Calculated results with some random noise added

With approximate HSE, we obtain for the sulfur–silicon complex (S_O–Si_Hf) in m-hafnium(IV) oxide (remark: S_O–Si_Hf(+4) has rearranged away from the named sites; a level of S_O–Si_Hf may be missing) a (0/4+) thermodynamic transition level above the valence band edge of 2.21 eV.
Calculations on Sn on Ga's site next to Zr on Ga's site in beta-Ga2O3 (space group C2/m) with approximate HSE yield a binding energy of the complex (positive if bound) for Fermi level at the host's own trapped hole's level of -0.65 eV.
Calculations on the fluorine–magnesium complex (F_C–Mg_Si) in 4H-carborundum (space group #186) with approximate HSE yield a binding energy of the complex (positive if bound) for Fermi level at the valence band maximum of 2.32 eV.
Calculations on the iron–vacancy complex (Fe_Ti–V_O) in antiferrodistortive strontium titanium trioxide with approximate HSE (remark: sensitive to the host's soft mode; the perfect host can distort, which the reference lacks) yield a (2+/3+) thermodynamic transition level above the valence band edge of -0.15 eV.